Approximate values: calculated results with some random noise added.

What does approximate r²SCAN give for the interface segregation energy with respect to a bulk-like site in In0.5Al0.5As of Cu_i at the In0.5Al0.5As/In0.5Ga0.5As(001) heterointerface (0.72×10¹⁴ per cm²)? -0.04 eV.
Density functional theory with approximate HSE06 puts the interface segregation energy with respect to a bulk-like site in GaN for Cl_i at the In0.25Ga0.75N/GaN(0001) heterointerface (2.85×10¹⁴ per cm²) at about -1.1 eV.
Approximate HSE06 puts the segregation energy from bulk Si for the Si-on-Si0.75Ge0.25(001) heterojunction with Tl incorporated on an interfacial Ge or Si lattice site (1.66×10¹⁴ per cm²) (remark: the alloy is an ordered stand-in) at -0.2 eV.
Within approximate r²SCAN, the interface segregation energy with respect to a bulk-like site in Al0.25Ga0.75N for Si in place of Al or Ga at the interface of Al0.25Ga0.75N on GaN(0001) (0.95×10¹⁴ per cm²) comes to -0.1 eV.
The interface segregation energy with respect to a bulk-like site in GaAs that approximate r²SCAN assigns to Bi in place of As or P at the interface of In0.5Ga0.5P on GaAs(001) (1.56×10¹⁴ per cm²) is about -0.04 eV.
What does approximate HSE06 give for the interface segregation energy with respect to a bulk-like site in In0.5Al0.5As of substitutional Bi on the As site at the In0.5Al0.5As/In0.5Ga0.5As(001) interface (1.44×10¹⁴ per cm²)? about -0.2 eV.
